{"formula": "YCuPO", "sg": "P4/nmm", "case": "(201) surface", "xc": "ML-r2SCAN meta-GGA", "specific surface energy [J m⁻²]": 0.92}
{"formula": "amorphous SiO2/HfO2 with an oxide layer of 50% Ag and 50% P", "xc": "ML-r2SCAN meta-GGA", "remark": "a learned potential made the glass; this method failed a lab check; the HfO2 is largely crystalline", "Vth shift [V]": -0.855}
{"formula": "monolayer α-In2Se3 (tetrahedral In down) on ZrTe2", "xc": "ML-r2SCAN+rVV10", "unrelaxed work of separation W_sep [J m⁻²]": 0.26}
{"formula": "Sr2Mg(CO3)3", "sg": "Cc", "case": "(010) slab", "xc": "ML-r2SCAN meta-GGA", "VBM depth below vacuum [eV]": 5.93}
{"formula": "Y2Cu15Ga2", "sg": "R-3m", "case": "(01-12) slab", "xc": "ML-r2SCAN meta-GGA", "work function [eV]": 4.01}
{"formula": "Y6Bi5Te", "sg": "I-43m", "xc": "ML-r2SCAN meta-GGA", "intrinsic resistivity at 300 K [μΩ cm]": 33.2}
{"formula": "amorphous Si21S79 (at.%)", "xc": "ML-r2SCAN+D3", "remark": "a learned potential made the glass", "formation energy [eV/atom]": -0.38}
{"formula": "Mg8Ta2Ti3N4O7", "sg": "P4/mmm", "xc": "ML-r2SCAN meta-GGA", "predicted band gap [eV]": 0.00}
{"formula": "AlAs0.75Sb0.25/Cd0.4375Mg0.5625Se0.75Te0.25 on a (110) AlAs substrate", "xc": "ML-HSE06 + spin-orbit coupling", "remark": "this method failed a lab check", "conduction-band edge of Cd0.4375Mg0.5625Se0.75Te0.25 above that of AlAs0.75Sb0.25 [eV]": -0.26}
{"formula": "I-42d CuAlSe2(110) on Fm-3m ZrO2(111)", "xc": "ML-r2SCAN+rVV10 with HSE06 band edges", "valence-band edge of CuAlSe2 above that of ZrO2 [eV]": 2.91}
{"formula": "CuMg14BS16", "sg": "I-42m", "xc": "ML-HSE06 hybrid DFT", "optical permittivity ε_opt": 4.00}
{"formula": "β-Al1.25Ga0.75O3/β-Al0.25In0.5Ga1.25O3 on a (−201) β-Al1.25Ga0.75O3 substrate", "xc": "an ML model of a dielectric-dependent hybrid + spin-orbit coupling", "remark": "this method failed a lab check", "valence-band edge of β-Al1.25Ga0.75O3 above that of β-Al0.25In0.5Ga1.25O3 [eV]": -0.73}
{"formula": "FeAlZn", "sg": "Cmcm", "xc": "ML-r2SCAN meta-GGA", "unscreened plasma frequency [eV]": 3.07}
{"formula": "Cu2GeB2S6", "sg": "I-42d", "xc": "ML-r2SCAN meta-GGA", "G [GPa]": 54}
{"formula": "Lu5Si3N", "sg": "P63/mcm", "case": "(11-22) slab", "xc": "ML-r2SCAN meta-GGA", "work function [eV]": 3.39}
{"formula": "Al0.3125Ga0.6875As/In0.3125Al0.6875P on a (110) AlP0.8125Sb0.1875 substrate", "xc": "ML-HSE06 + spin-orbit coupling", "remark": "this method failed a lab check", "valence-band edge of Al0.3125Ga0.6875As above that of In0.3125Al0.6875P [eV]": 0.75}
{"formula": "Co5Be3GeSi", "sg": "R3m", "xc": "ML-r2SCAN meta-GGA", "enthalpy of formation [eV/atom]": -0.32}
{"formula": "Y3Nb3AsPd8Se16", "sg": "P4mm", "xc": "ML-r2SCAN+rVV10", "predicted band gap [eV]": 0.00}
{"formula": "amorphous ZnO–Ga2O3–SnO2 (78.5 mol% ZnO, 7.5 mol% Ga2O3, 14 mol% SnO2)", "xc": "ML-r2SCAN meta-GGA", "remark": "a learned potential made the glass", "static relative permittivity": 13.1}
{"formula": "MnAl12Cr3In16", "sg": "Pm", "xc": "ML-r2SCAN meta-GGA", "predicted band gap [eV]": 0.00}
{"formula": "MgS/Zn0.6875Cd0.3125S on a (001) In0.6875Ga0.3125P substrate", "xc": "ML-HSE06 + spin-orbit coupling", "remark": "this method failed a lab check", "valence-band edge of MgS above that of Zn0.6875Cd0.3125S [eV]": -1.07}
{"formula": "amorphous Hf0.9Al0.1O1.95 on GaAs", "xc": "ML-r2SCAN with hybrid band edges", "remark": "a learned potential made the glass; this method failed a lab check", "electron barrier height [eV]": 2.13}
{"formula": "SrBe2(PO4)2", "sg": "P-3m1", "xc": "ML-r2SCAN0", "predicted band gap [eV]": 7.71}
{"formula": "Co(0001) on PbWO4(101) (scheelite structure)", "xc": "ML-r2SCAN+rVV10 with HSE06 band edges", "Ec − EF at the interface [eV]": 1.88}